# Approximate values from a learned model (not calculations)

Task: estimate the ML-r2SCAN+rVV10 result for amorphous Te78Co14In8 oxide (remark: a learned potential made the glass).
Answer: density 5.6 g/cm³

Task: estimate the ML-r2SCAN+rVV10 result for Sn–Ba–O glass (29.6 at.% Sn, 5.6 at.% Ba and 64.8 at.% O) (remark: a learned potential made the glass).
Answer: density 6.2 g/cm³

Q: What does ML-DFT (r2SCAN) give for glassy NiTiNbZr (atomic ratio Ni:Ti:Nb:Zr = 56:20:14:10) (remark: a learned potential made the glass)?
A: The density is 7.7 g/cm³.

Task: estimate the ML-r2SCAN+rVV10 result for Zn–Na–Ti–Si–O glass (23.8 at.% Zn, 10.7 at.% Na, 6.1 at.% Ti, 6.1 at.% Si and 53.4 at.% O) (remark: a learned potential made the glass).
Answer: density 4.2 g/cm³

Q: What does ML-r2SCAN+rVV10 give for amorphous Sb81Ta19 oxide (remark: a learned potential made the glass)?
A: The density is 6.1 g/cm³.

Q: What does ML-r2SCAN+rVV10 give for Zr–Ge–O glass (32.3 at.% Zr, 1 at.% Ge and 66.7 at.% O) (remark: a learned potential made the glass)?
A: The density is 5.5 g/cm³.

Q: What does ML-DFT (r2SCAN) give for amorphous Fe33Co30B37 (remark: a learned potential made the glass)?
A: The density is 7.4 g/cm³.

Task: estimate the ML-r2SCAN+rVV10 result for amorphous Zr55Si24Bi21 oxide (remark: a learned potential made the glass).
Answer: density 5.5 g/cm³

Task: estimate the ML-r2SCAN+rVV10 result for amorphous Si72Sb28 oxide (remark: a learned potential made the glass).
Answer: density 3.2 g/cm³

Q: What does ML-r2SCAN+rVV10 give for Sn–W–Al–Zn–O glass (15.2 at.% Sn, 7.1 at.% W, 6.4 at.% Al, 5.1 at.% Zn and 66.3 at.% O) (remark: a learned potential made the glass)?
A: The density is 6.0 g/cm³.

Task: estimate the ML-r2SCAN+rVV10 result for SiAsTeS glass (atomic ratio Si:As:Te:S = 13:15:54:18) (remark: a learned potential made the glass).
Answer: density 4.5 g/cm³

Q: What does ML-r2SCAN+rVV10 give for Ta–Ti–Nb–O glass (15.8 at.% Ta, 8.3 at.% Ti, 5.7 at.% Nb and 70.2 at.% O) (remark: a learned potential made the glass)?
A: The density is 6.1 g/cm³.

Q: What does ML-r2SCAN+rVV10 give for Sn–In–Al–O glass (20.1 at.% Sn, 13.7 at.% In, 2.2 at.% Al and 64 at.% O) (remark: a learned potential made the glass)?
A: The density is 6.6 g/cm³.

Task: estimate the ML-r2SCAN+rVV10 result for Al–Zr–O glass (28.1 at.% Al, 9.9 at.% Zr and 62 at.% O) (remark: a learned potential made the glass).
Answer: density 3.9 g/cm³

Q: What does ML-r2SCAN+rVV10 give for amorphous Ti72Zr22Y6 oxynitride with 39% N (remark: a learned potential made the glass)?
A: The density is 4.6 g/cm³.

Q: What does ML-DFT (r2SCAN) give for glassy FeMgMoB (atomic ratio Fe:Mg:Mo:B = 62:12:6:20) (remark: a learned potential made the glass)?
A: The density is 6.5 g/cm³.

Task: estimate the ML-r2SCAN+rVV10 result for amorphous Co98Ge2 oxide (remark: a learned potential made the glass).
Answer: density 5.6 g/cm³

Q: What does ML-r2SCAN+rVV10 give for SbTeSe glass (atomic ratio Sb:Te:Se = 5:44:51) (remark: a learned potential made the glass)?
A: The density is 5.2 g/cm³.

Task: estimate the ML-r2SCAN+rVV10 result for Si–B–Al–O–N glass (24.6 at.% Si, 6.5 at.% B, 5.1 at.% Al, 58 at.% O and 5.7 at.% N) (remark: a learned potential made the glass).
Answer: density 2.3 g/cm³

Task: estimate the ML-r2SCAN+rVV10 result for Ga–Zn–In–O glass (17.6 at.% Ga, 14.6 at.% Zn, 10.7 at.% In and 57.1 at.% O) (remark: a learned potential made the glass).
Answer: density 5.8 g/cm³

Q: What does ML-r2SCAN+rVV10 give for amorphous La61P39 oxide (remark: a learned potential made the glass)?
A: The density is 5.1 g/cm³.

Task: estimate the ML-r2SCAN+rVV10 result for Ta–Ga–Al–O glass (22.1 at.% Ta, 5.3 at.% Ga, 3.7 at.% Al and 68.8 at.% O) (remark: a learned potential made the glass).
Answer: density 6.8 g/cm³

Task: estimate the ML-r2SCAN+rVV10 result for Sn–Si–W–O glass (15.9 at.% Sn, 11.5 at.% Si, 4.5 at.% W and 68.2 at.% O) (remark: a learned potential made the glass).
Answer: density 4.9 g/cm³

Task: estimate the ML-r2SCAN+rVV10 result for amorphous Sb33Ge43Te24 (remark: a learned potential made the glass).
Answer: density 5.7 g/cm³

Q: What does ML-r2SCAN+rVV10 give for amorphous Ni81Hf19 oxynitride with 63% N (remark: a learned potential made the glass)?
A: The density is 7.3 g/cm³.

Q: What does ML-r2SCAN+rVV10 give for Ta–Si–Hf–O glass (16.8 at.% Ta, 9.5 at.% Si, 4.3 at.% Hf and 69.5 at.% O) (remark: a learned potential made the glass)?
A: The density is 6.1 g/cm³.

Q: What does ML-r2SCAN+rVV10 give for amorphous Ta59Zr34Bi7 oxide (remark: a learned potential made the glass)?
A: The density is 7.2 g/cm³.

Q: What does ML-DFT (r2SCAN) give for amorphous Ti76B18P6 (remark: a learned potential made the glass)?
A: The density is 4.5 g/cm³.

Task: estimate the ML-r2SCAN+rVV10 result for amorphous Si96Zr4 oxynitride with 13% N (remark: a learned potential made the glass).
Answer: density 2.4 g/cm³

Task: estimate the ML-DFT (r2SCAN) result for amorphous Fe52Co34Nb14 (remark: a learned potential made the glass).
Answer: density 8.3 g/cm³

Task: estimate the ML-r2SCAN+rVV10 result for amorphous Al52Si43Li5 oxide (remark: a learned potential made the glass).
Answer: density 2.6 g/cm³

Q: What does ML-r2SCAN+rVV10 give for GeSiSe glass (atomic ratio Ge:Si:Se = 53:19:28) (remark: a learned potential made the glass)?
A: The density is 4.5 g/cm³.